Q: What does ML-DFT (r2SCAN) give for Rh2DyB2C (I4/mmm)?
A: The Pugh's ratio B/G is 3.86.

Q: What does ML-r2SCAN+rVV10 give for a LaAsTe(001) [Pnma]/Sr4As2O(001) [I4/mmm] junction?
A: The shortest interfacial contact distance is 2.94 Å.

Task: estimate the ML-GW (G0W0@r2SCAN) result for CsRhF4 (P21/c).
Answer: estimated minimum direct energy gap 3.71 eV

Q: What does ML-r2SCAN+rVV10 give for Rb8K3AsH4S5 (C2)?
A: The shear wave velocity is 1.85 km/s.